A fitted model's guesses for materials that may not exist:

## In0.3125Al0.6875As0.0625P0.9375/In0.1875Ga0.8125P on GaAs(001)
ML-HSE06 + spin-orbit coupling results
remark: this method failed a lab check
valence-band edge of the first layer above that of the second layer: -0.40 eV

## PbSnO3/BaxPb1−xTiO3 (x = 0.5) interface, pseudomorphic on BaTiO3(001)
an ML model of a dielectric-dependent hybrid + spin-orbit coupling results
remark: this method failed a lab check
valence-band edge of the first layer above that of the second layer: -0.33 eV

## ZnAl2O4 (Fd-3m), Li on Zn's site, in the growth that favours it most
ML-r2SCAN with HSE06 band edges results
remark: further charges may be stable
formation energy (E_F = E_g/2): 0.10 eV

## La4RhSe3 (Cmc2_1)
ML-r2SCAN+rVV10 results
plasma energy: 2.00 eV